Surrogate-model predictions

| crystal | symmetry | system | method | remark | result |
|---|---|---|---|---|---|
| beta-Si3N4 | P63/m | Fe on Si's site next to Ti on Si's site | ML-predicted HSE06 | shallow levels aren't counted | E_c − ε(-/2-) 2 eV |
| monoclinic ZrO2 | - | S(O)–Te(O) pair | ML-HSE06 | shallow levels aren't counted | E_c − ε(8+/6+) 4.62 eV |
| 4H-SiC | - | Bi(Si)–Si(C) pair | ML-predicted HSE06 | shallow levels aren't counted | E_c − ε(2+/+) 3.06 eV |
| θ-Al2O3 | C2/m | C(Al)–Ti(Al) pair | ML-HSE06 | shallow levels aren't counted | E_c − ε(-/2-) 0.87 eV |